Estimates from a network trained on simulations for known or invented materials:

Calculations on Ti in Cu at 700 K with ML-DFT-r2SCAN yield a grain-boundary segregation free energy ΔG_seg of -0.43 eV.